Os (0001) bonded to ZrO2 (001) (tetragonal zirconia structure) | ML-r2SCAN+rVV10 (remark: this method failed a lab check) | ideal work of separation (W_sep) 1.55 J/m2